Pt4CuMg2 (space group I4/mmm), (110) surface
functional: ML-r2SCAN
E_surf: 1.56 J m⁻²

(11-1)-oriented TiZr2N2 surface (space group C2/c, #15)
functional: ML-r2SCAN
E_surf: 2.02 J m⁻²